# Values estimated by a neural network for real and hypothetical materials

Compound & Space group & Case & Functional & Constant-volume heat capacity [MJ/(m³ K)] \\
\hline
RbIn$_5$S$_8$ & C2/m & at 300 K & ML-r2SCAN & 1.60 \\
Sr$_2$CaGa$_2$As$_4$ & C2/m & at 300 K & ML-r2SCAN+rVV10 & 1.58 \\
SrMgCr$_2$O$_8$ & P$\bar{1}$ & at 300 K & ML-r2SCAN & 2.30 \\
Fe$_4$S$_3$O$_3$ & P2 & at 300 K & ML-r2SCAN & 2.08 \\